Neural-network predictions for real and hypothetical materials (not first-principles results):

ML-r²SCAN gives Pd₁₅Fe₄Nb (Imma, orthorhombic) a formation enthalpy of -0.2 eV/atom.
ML-r²SCAN gives crystalline TaAlC₂ on top of HfSiO₄, interfacial oxygen 4.5 nm⁻² (remark: a learned potential made the glass) an unrelaxed work of separation of 2.0 J/m².
ML-r²SCAN+rVV10 predicts that a-As₀.₀₆Te₀.₄₈Se₀.₄₆ (remark: a learned potential made the glass) has a gravimetric density of 5.1 g/cm³.
ML-r²SCAN+rVV10 with HSE06 band edges predicts that Fm-3m Na2Se(111) on R-3m Sb2Te3(0001) has a valence band lineup (Na₂Se measured from Sb₂Te₃) of -0.3 eV.
ML-r²SCAN and r²SCAN+rVV10 predicts that Bi₂Te₂S (R3m, rhombohedral) has an ε(0) of 76.
ML-r²SCAN+rVV10 gives a rhombohedral CrGeTe₃ (0001)/trigonal CaZn₂P₂ (0001) junction (remark: this method failed a lab check) a W_sep of 0.5 J/m².
ML-r²SCAN+rVV10 with HSE06 band edges gives a film of rhombohedral KLaO₂ (10-14) on tetragonal Si₃Ge (210) [diamond structure (310)] a valence band lineup (KLaO₂ measured from Si₃Ge) of -2.8 eV.
ML-r²SCAN+rVV10 predicts that the (310) surface of Rb2PbZn2Se4 (C2/m) has an ionization potential of 4.4 eV.
ML-HSE06 on a learned potential's paths gives Pd hopping between interstitial positions in BiPdSc (F-43m, cubic) (path: the easiest) a migration energy of 0.9 eV.
ML-r²SCAN+rVV10 predicts that Ir (111)/K2NiF4-type Sr₂TiO₄ (001) (remark: this method failed a lab check) has a W_sep of 1.0 J/m².
ML-r²SCAN gives La4Sc12Zn2Cu3Ag (Cccm) an αV/3 at room temperature of 11 ×10⁻⁶ K⁻¹.
ML-r²SCAN+U+rVV10 gives CoKRbCl₄ (P2₁/m, monoclinic) a predicted VBM–CBM gap of 3.7 eV.
ML-r²SCAN predicts that TiMg₂SiN₄ (Pmn2₁, orthorhombic) (300 K) has an isotopically pure lattice thermal conductivity of 52 W/m·K.
ML-r²SCAN+rVV10 gives the Ir (111)/single-layer HfS₂ contact an unrelaxed work of separation W_sep of 1.4 J/m².
ML-r²SCAN+rVV10 with HSE06 band edges gives the rhombohedral HgIn (11-20)/monoclinic In₂Si₂O₇ (110) interface (remark: this method failed a lab check) an electron injection barrier of 0.8 eV.
an ML model of a dielectric-dependent hybrid with spin–orbit coupling gives the Ba₀.₅Ca₀.₅Zr₀.₅Hf₀.₅O₃–La₀.₅Bi₀.₅Lu₀.₅Y₀.₅O₃ heterointerface on a (001) Ba₀.₅Ca₀.₅ZrO₃ substrate (remark: this method failed a lab check) a conduction band lineup (La₀.₅Bi₀.₅Lu₀.₅Y₀.₅O₃ measured from Ba₀.₅Ca₀.₅Zr₀.₅Hf₀.₅O₃) of -0.4 eV.
ML-r²SCAN predicts that the (102) surface plane of Co₂GeO₄ (I-42d, tetragonal) has an ionization potential of 5.5 eV.
ML-r²SCAN predicts that Al₁₀Ga₃ZnHfLu (P4mm, tetragonal) has a ρ(300 K) of 12 uOhm cm.
ML-r²SCAN predicts that IrTa₂Zr₃C₃ (I-43m, cubic) has an αV/3 at room temperature of 6 ×10⁻⁶ K⁻¹.
ML-r²SCAN predicts that amorphous Fe53Cr34B13 (remark: a learned potential made the glass) has a gravimetric density of 7.1 g/cm³.
ML-r²SCAN predicts that W₂Li₂O₇ (Ima2, orthorhombic) has an ion-clamped dielectric constant (r²SCAN) of 4.4.
ML-r²SCAN+rVV10 predicts that Os(0001) on MoB2(10−14) (rhombohedral MoB2 structure) (remark: this method failed a lab check) has a W_sep of 4.4 J/m².
ML-r²SCAN predicts that crystalline RuV on top of ZrO₂, interfacial oxygen 7 nm⁻² (remark: a learned potential made the glass; this method failed a lab check) has an effective metal work function of 4.5 eV.
ML-r²SCAN gives Be4TeO7 (F-43m) a shear modulus of elasticity of 126 GPa.
ML-r²SCAN gives Ga₄Sb₂O₉ (Pbam, orthorhombic) (remark: without LO-TO splitting) a highest Γ-point phonon frequency of 874 cm-1.
ML-RPBE gives the (001) surface plane of Sn₅Zr₃Li₆ (Immm, orthorhombic) a RPBE adsorption energy of N of -0.6 eV.
ML-r²SCAN+rVV10 gives the (10-1) surface plane of Ba₂GeS₄ (P2₁/m, monoclinic) an ionization potential of 4.6 eV.
ML-r²SCAN predicts that CdZn₂Ca₁₂O₁₅ (Cmc2₁, orthorhombic) has an ion-clamped dielectric constant (r²SCAN) of 3.7.
ML-HSE predicts that ordered CaGa₀.₅Al₁.₅S₄ (Pm, monoclinic) has a predicted VBM–CBM gap of 3.7 eV.
ML-r²SCAN gives Cu₂Sb on a GaAs (001) substrate an interface energy E_int of 0.7 J/m².
ML-r²SCAN predicts that the (11-20) surface plane of La₃O₃Se (R-3, rhombohedral) (from the bulk band edges) has an ionization potential of 2.4 eV.
ML-r²SCAN+rVV10 with HSE06 band edges gives the cubic PtIn₂ (110)/monoclinic BiS₂ (10-1) interface (remark: this method failed a lab check) an electron injection barrier of 0.5 eV.